Estimates for ideal, clean interfaces

| formula | method | remark | ideal work of separation (W_sep) [J/m²] |
|---|---|---|---|
| NbC (100) on a LaNi2 (100) substrate | surrogate r2SCAN+rVV10 | - | 2.8 |
| MnPt (101) on an InP (100) substrate | surrogate r2SCAN+rVV10 | this method failed a lab check: work of separation | 2.2 |
| P-4m2 InGaAs2(100) [zincblende (110)] on Cmc21 BaMgF4(010) | surrogate r2SCAN+rVV10 | - | 0.6 |
| Ag (111) on a Si2CN4 (100) substrate | surrogate r2SCAN+rVV10 | this method failed a lab check: work of separation | 0.9 |
| Fm-3m Au(110) on C2/c YNbO4(010) | surrogate r2SCAN+rVV10 | this method failed a lab check: work of separation | 0.6 |
| Sn (110) on a HfSiO4 (110) substrate | surrogate r2SCAN+rVV10 | this method failed a lab check: work of separation | 0.4 |
| Cu2ZnSiTe4 (001) on a Cu2CdSiTe4 (001) substrate | surrogate r2SCAN+rVV10 | - | 0.6 |
| AgAlO2 (10-10) on an AgGaSe2 (101) substrate | surrogate r2SCAN+rVV10 | - | 0.8 |
| PdSi (101) on a TiC (100) substrate | surrogate r2SCAN+rVV10 | - | 2.3 |
| BaZrO3 (110) on a MgRh2O4 (100) substrate | surrogate r2SCAN+rVV10 | - | 2.7 |
| MgAg (110) on a Zr2Ni (211) substrate | surrogate r2SCAN+rVV10 | - | 2.6 |
| Fd-3m HfMo2(110) on P2/c ScNbO4(110) | surrogate r2SCAN+rVV10 | this method failed a lab check: work of separation | 2.3 |